# Predictions of a model fitted to DFT for possibly hypothetical materials

LiAcBe2H8 [P-3] | ML-r2SCAN | hole effective mass along c: 1.34 m0
Sc₄TiO₈ [C2/m] | ML-r2SCAN+SOC | r2SCAN-calculated gap including spin-orbit effects: 3.15 eV
Pr5Cu3Al2 [I213] | ML-r2SCAN | ħω of the lowest plasmon: 12.4 eV
Y₂AgSb₃ [Fmmm] | ML-r2SCAN | negative of the ratio of the real to the imaginary part of the permittivity at 633 nm: 0.02
KNdS2 [R-3m] | ML-r2SCAN | polaron-renormalised hole mass: 1.62 m0
Sr₂ZnMoO₆ [C2/m] | ML-r2SCAN shifted to the HSE06 gap | optical constant n at 589 nm: 2.29
GaTlTeS [P3m1] | ML-r2SCAN shifted to the HSE06 gap+SOC | direct-transition absorption coefficient α(589 nm): 9.8 per μm
cubic GaSb(111)A covered by cubic CaSe(100) | ML-r2SCAN+rVV10 | interface dipole: -1.07 eV